Machine-learning estimates, not calculations

## wurtzite GaN [P63mc], interstitial C next to interstitial Li
ML-predicted DFT-HSE06 results
pairing energy (energy released on pairing) for (C$_{\mathrm{i}}$–Li$_{\mathrm{i}}$)$^{+}$ formed from C$_{\mathrm{i}}^{0}$ + Li$_{\mathrm{i}}^{+}$: 0.61 eV

## ferroelectric orthorhombic HfO$_{2}$, O$_{\mathrm{i}}$–Lu$_{\mathrm{Hf}}$ complex
estimated DFT-HSE06 results
remark: shallow levels aren't counted
transition level ε(−/+) measured from the VBM: 1.16 eV

## diamond-cubic Ge, F$_{\mathrm{i}}$–B$_{\mathrm{Ge}}$ complex
surrogate DFT-HSE06 results
remark: shallow levels aren't counted
transition level ε(2−/0) measured from the VBM: 0.58 eV

## wurtzite ZnO, N$_{\mathrm{i}}$ diffusion, 3+ charge state
estimated DFT-r2SCAN results
migration barrier: 1.23 eV